Surrogate-model predictions

formula  method  remark  result
CuAu3(110) on an Al(100) substrate  ML-predicted r2SCAN+rVV10  -  work per unit area to separate the interface into two free surfaces 2.88 J/m2
BaNb4O6(001) on a RuS2(100) substrate  ML-predicted r2SCAN+rVV10  this method failed a lab check: work of separation  work per unit area to separate the interface into two free surfaces 1.42 J/m2
GeSe(001) on a NaHF2(11-20) substrate  ML-predicted r2SCAN+rVV10  -  work per unit area to separate the interface into two free surfaces 0.24 J/m2
NbB2(0001) on a La2O2Te(102) substrate  ML-predicted r2SCAN+rVV10  this method failed a lab check: work of separation  work per unit area to separate the interface into two free surfaces 1.16 J/m2
Ru(0001) on KBr(110) (rock salt structure)  ML-predicted r2SCAN+rVV10  this method failed a lab check: a work of adhesion's change between two substrates  reversible work per unit area to separate the interface into two free surfaces 0.69 J/m2
RuAl(111) on a MoSe2(0001) substrate  ML-predicted r2SCAN+rVV10  this method failed a lab check: work of separation  work per unit area to separate the interface into two free surfaces 1.37 J/m2
P42/mnm TaO2(100) on R-3m Cs2O(0001)  ML-predicted r2SCAN+rVV10  this method failed a lab check: work of separation  work per unit area to separate the interface into two free surfaces 0.6 J/m2
Ag(111) on InTaO4(−111) (wolframite structure)  ML-predicted r2SCAN+rVV10  this method failed a lab check: a work of adhesion's change between two substrates  reversible work per unit area to separate the interface into two free surfaces 0.77 J/m2
Fm-3m Th(111) on F-43m ZrCoBi(100)  ML-predicted r2SCAN+rVV10  this method failed a lab check: work of separation  work per unit area to separate the interface into two free surfaces 2.52 J/m2
Pbcn V2C(110) on Pm-3m SrZrO3(110)  ML-predicted r2SCAN+rVV10  this method failed a lab check: work of separation  work per unit area to separate the interface into two free surfaces 2.38 J/m2
interface between V(110) and YAlO3(001) (orthorhombic perovskite type)  ML-predicted r2SCAN+rVV10  this method failed a lab check: a work of adhesion's change between two substrates  reversible work per unit area to separate the interface into two free surfaces 2.46 J/m2
ThRh3(100) on a CaCO3(10-14) substrate  ML-predicted r2SCAN+rVV10  this method failed a lab check: work of separation  work per unit area to separate the interface into two free surfaces 0.84 J/m2
Fe(110) on SiC(110) (zinc blende structure)  ML-predicted r2SCAN+rVV10  this method failed its lab check  reversible work per unit area to separate the interface into two free surfaces 3.86 J/m2
P-3m1 MgBr2(0001) on R-3m RbDyO2(10-11)  ML-predicted r2SCAN+rVV10  -  work per unit area to separate the interface into two free surfaces 0.19 J/m2
Hf3Si2(111) on a Ba2TiSi2O8(110) substrate  ML-predicted r2SCAN+rVV10  this method failed a lab check: work of separation  work per unit area to separate the interface into two free surfaces 1.85 J/m2
ScPd3(100) on a TaO2(100) substrate  ML-predicted r2SCAN+rVV10  -  work per unit area to separate the interface into two free surfaces 2.01 J/m2
Pm-3m Ba3SnO(100) on Pbam Ru5Si3(100)  ML-predicted r2SCAN+rVV10  -  work per unit area to separate the interface into two free surfaces 2.38 J/m2
P4mm BaTiO3(110) on I-42d CuInS2(101)  ML-predicted r2SCAN+rVV10  -  work per unit area to separate the interface into two free surfaces 0.77 J/m2
AlInP2(112) [zincblende (110)] on a LaTaO4(100) substrate  ML-predicted r2SCAN+rVV10  -  work per unit area to separate the interface into two free surfaces 1.19 J/m2
Fm-3m SrTe(100) on C2/c Y2GeO5(10-1)  ML-predicted r2SCAN+rVV10  -  work per unit area to separate the interface into two free surfaces 1.07 J/m2
TaB(001) on a Ru(0001) substrate  ML-predicted r2SCAN+rVV10  -  work per unit area to separate the interface into two free surfaces 5.12 J/m2
ZrAl3(001) on a CoSn(10-10) substrate  ML-predicted r2SCAN+rVV10  -  work per unit area to separate the interface into two free surfaces 2.95 J/m2
Fm-3m Ir2P(110) on Pm-3m Pd3Sn(100)  ML-predicted r2SCAN+rVV10  -  work per unit area to separate the interface into two free surfaces 3.61 J/m2
HfGe2(001) on a LiTl(100) substrate  ML-predicted r2SCAN+rVV10  -  work per unit area to separate the interface into two free surfaces 1.51 J/m2